Machine-learning estimates, not calculations

- I4/mmm Bi2O2Te(101) on P63mc KSnAs(10-10): estimated r²SCAN+rVV10 work of separation 0.68 J/m²
- PdCu3(110) [Pm-3m] on Ag3Sn(100) [Pmmn]: estimated r²SCAN+rVV10 work of separation 2.63 J/m²
- NbSe2(0001) [P6_3/mmc] on ZrO2(100) [P4_2/nmc]: estimated r²SCAN+rVV10 (remark: this method failed a lab check: work of separation) work of separation 0.51 J/m²
- Pb(111) on GaN(10−10) (wurtzite structure): estimated r²SCAN+rVV10 (remark: this method failed its lab check) work of separation 0.95 J/m²
- Hf(0001) [P6_3/mmc] on Au(111) [Fm-3m]: estimated r²SCAN+rVV10 work of separation 3.98 J/m²
- Cr3C2(001) [Pnma] on Ho(10-10) [P6_3/mmc]: estimated r²SCAN+rVV10 work of separation 3.68 J/m²
- Sr2NI(10-14) [R-3m] on CuInTe2(110) [I-42d]: estimated r²SCAN+rVV10 work of separation 0.62 J/m²
- Er(10-10) [P6_3/mmc] on Ta(110) [Im-3m]: estimated r²SCAN+rVV10 work of separation 3.28 J/m²
- F-43m ScPtSb(110) on P4/nmm NaMgAs(001): estimated r²SCAN+rVV10 work of separation 0.68 J/m²
- Ga(010) on rock salt-structured NaF(110): estimated r²SCAN+rVV10 (remark: this method failed a lab check: a work of adhesion's change between two substrates) work of separation 0.35 J/m²
- RuAl(110) on TiO2(110) (brookite type): estimated r²SCAN+rVV10 (remark: this method failed a lab check: a work of adhesion's change between two substrates) work of separation 1.26 J/m²
- BeTe(110) [F-43m] on CuInSe2(110) [I-42d]: estimated r²SCAN+rVV10 work of separation 1.13 J/m²
- P63/mmc Dy(10-10) on I4/mcm RbN3(112): estimated r²SCAN+rVV10 (remark: this method failed a lab check: work of separation) work of separation 1.34 J/m²
- Pm-3m YPt3(110) on Pnnm FeSe2(010): estimated r²SCAN+rVV10 (remark: this method failed a lab check: work of separation) work of separation 2.29 J/m²
- Rh2P(100) [Fm-3m] on SrMnO3(100) [Pm-3m]: estimated r²SCAN+rVV10 (remark: this method failed a lab check: work of separation) work of separation 3.35 J/m²
- AlAsO4(10-12) [P3_121] on Al2O3(01-12) [R-3c]: estimated r²SCAN+rVV10 work of separation 1.37 J/m²
- P-3m1 Ta2C(01-11) on Fm-3m Co2MnSi(110): estimated r²SCAN+rVV10 work of separation 3.83 J/m²
- Pm-3m ScRh3(100) on Pnma NiGe(001): estimated r²SCAN+rVV10 work of separation 4.01 J/m²
- Fm-3m HfB12(100) on Pm-3m TbMg(100): estimated r²SCAN+rVV10 work of separation 4.35 J/m²
- Fm-3m Pd(110) on F-43m ZnSe(110): estimated r²SCAN+rVV10 (remark: this method failed a lab check: work of separation) work of separation 1.98 J/m²
- I4/mcm W2B(001) on Pm-3m ZrRu(110): estimated r²SCAN+rVV10 work of separation 5.02 J/m²
- Bi3Se4(0001) [R-3m] on Nb3Te(111) [Pm-3n]: estimated r²SCAN+rVV10 work of separation 2.87 J/m²
- LuPd(100) [Pm-3m] on ZrSe2(0001) [P-3m1]: estimated r²SCAN+rVV10 (remark: this method failed a lab check: work of separation) work of separation 2.19 J/m²
- Co2MnSn(100) [Fm-3m] on Na2Se(111) [Fm-3m]: estimated r²SCAN+rVV10 (remark: this method failed a lab check: work of separation) work of separation 0.87 J/m²